Estimates, from a fitted model

# ML-estimated band gap energy [eV]; ML-estimated high-frequency dielectric constant; ML-estimated melting point [kelvins]
C2/c Tl2Hg3S3.6Se0.4 1.86 7.7 799
DyY0.05Nb0.95O4 4.82 4.6 2052
Pt2MnSrO6 1.24 6.6 1585
CaTaNSe2 1.11 10 1609
GeS0.54Se0.46 (Pnma, orthorhombic) 1.37 12 870
FeMgCa2S6 1.38 6.2 1210
NaH2ClO 6.84 2.3 581
Na0.95Cs0.05Si 1.63 8 815